Provenance: each value below was estimated by a machine-learned model emulating the named method, and none was calculated or measured. Some random noise has been added.

With ML-predicted r2SCAN, the work of separation (relaxed separated slabs minus the joined interface, per unit area, with the impurity on its preferred side) for the Au(111)/Pd-ended PdCoO2(0001) (delafossite structure) interface with S at an areal density of 2.1 nm^-2 (remark: not checked against measurements) is 1.5 J/m².
The ML-predicted r2SCAN functional places the work of separation (relaxed, with the impurity staying on whichever surface gives the lower energy) for the interface between Ni(111) and rhombohedral trifluoride-type AlF3(11-20) containing 2.9 Mn atoms per square nanometre (remark: not checked against measurements) at about 0.6 J/m2.
The cluster binding energy (isolated neutral vacancy and dopants minus the neutral cluster) that ML-predicted HSE06 assigns to a dopant-vacancy complex of composition N3MgV in germanium is about 6.1 eV.
For one O atom in an interstitial position adjacent to an interstitial O atom in SiGe, ordered as zinc blende (the real alloy is random), we find the ML-predicted HSE06 binding energy (cost of moving the two defects far apart, all species neutral) to be 0.9 eV.
Property: segregation energy per dopant atom; system: a single B atom replacing Si located at the Si(001)/RuZn3 (relaxed from COD 7007706) boundary (remark: an idealized interface); ML-predicted r2SCAN value: -1.09 eV.
Based on ML-predicted HSE06, the pairing energy (isolated neutral defects minus neutral pair, positive if bound) for a vacant S site in the first coordination shell of one Te atom in place of a host S atom in bulk 2H-MoS2 is estimated at 0.30 eV.
With the ML-predicted HSE06 functional, the association energy (energy released on pairing, with all species neutral) for the first-neighbour pair formed by one vanadium atom in place of a host Zn atom and an interstitial Ag atom in zinc-blende ZnTe works out to 0.9 eV.
If ML-predicted r2SCAN is used for an overlayer of In(101) on N-ended tungsten carbide-type TaN(0001) with a sheet density of 7.5e14 Cr atoms per cm² at the buried interface (remark: not checked against measurements), the resulting impurity-modified work of separation is 1.87 J/m².
The ML-predicted r2SCAN data give the dopant segregation energy (positive if the dopant prefers the semiconductor interior to every interface site) for Zn on the Ge sublattice at the interface of LaGe on Ge(001) (remark: an idealized interface) as about -1.0 eV.
ML-predicted HSE06 | Nb at an interstitial site attached to the Si3V cluster in germanium (remark: all defects neutral) | interstitial trapping energy | 4.0 eV
Turning to a film of Au(001) on rhombohedral trifluoride-type AlF3(01-12) with 6.7 atoms of B per square nanometre at the interface (remark: this method failed a lab check: a work of adhesion's change between two substrates), the ML-predicted r2SCAN+rVV10 relaxed separation work amounts to 0.7 J/m².
What does ML-predicted r2SCAN+rVV10 give for the work of separation (relaxed separated slabs minus the joined interface, per unit area, with the impurity on its preferred side) of Sr-ended SrHfO3(101) (orthorhombic perovskite structure) covered first with B at 0.35 monolayer coverage and then with RuAl(110) (remark: this method failed a lab check: a work of adhesion's change between two substrates)? 2.1 J/m2.
The ML-predicted r2SCAN number for the interfacial segregation energy of a single Ni interstitial at the buried interface of ReSi-covered Si(111) (remark: an idealized interface) is -1.7 eV.
For the best-site segregation energy (interface minus semiconductor interior) for the Nb/Ge(001) heterointerface hosting the Fe interstitial (remark: an idealized interface), the ML-predicted r2SCAN value is about -3.0 eV.
